formula  functional  remark  result
amorphous Si13Ga10Te68S9  ML-r²SCAN+D3  a learned potential made the glass  estimated band gap excluding tail states 1.09 eV
amorphous 67.5SiO2·27.2Y2O3·5.3Al2O3  ML-r2SCAN  a learned potential made the glass  estimated energy gap including band tails 4.66 eV
amorphous Si53Sc26La21 oxynitride with 30% N  ML-r2SCAN  a learned potential made the glass  estimated energy gap including band tails 3.24 eV
amorphous As42Ga7Te51  ML-HSE06  a learned potential made the glass  estimated band gap excluding tail states 1.37 eV
amorphous 97SiO2·3TiO2  ML-HSE06  a learned potential made the glass  estimated energy gap including band tails 5.84 eV
amorphous 53Ta2O5·47Al2O3  ML-HSE06  a learned potential made the glass  estimated energy gap including band tails 4.86 eV
amorphous 82.4SiO2·11.2Al2O3·6.5Ta2O5  ML-HSE06  a learned potential made the glass  estimated energy gap including band tails 5.20 eV
amorphous 88.1SiO2·3.6La2O3·5.2MgO·3.1TiO2  ML-r2SCAN  a learned potential made the glass  estimated energy gap including band tails 3.77 eV
amorphous Ga9Si22Se12S57  ML-r²SCAN+D3  a learned potential made the glass  estimated band gap excluding tail states 2.42 eV
amorphous Ge6Si10Se84  ML-r²SCAN+D3  a learned potential made the glass  estimated band gap excluding tail states 1.79 eV
amorphous 74.3MgO·15Al2O3·4.8Ta2O5·6SiO2  ML-r2SCAN  a learned potential made the glass  estimated energy gap including band tails 3.86 eV
amorphous Ge27Sb24Se49  ML-HSE06  a learned potential made the glass  estimated band gap excluding tail states 1.66 eV